Neural-network predictions (not first-principles results)

With ML-r2SCAN+rVV10, we obtain for Pr3CBr5 in P-1, triclinic a compression modulus of 24.1 GPa.

Calculations on Ca2Ir2Ga5 in P4/mmm with ML-r2SCAN yield a ΔEf of -0.57 eV atom⁻¹.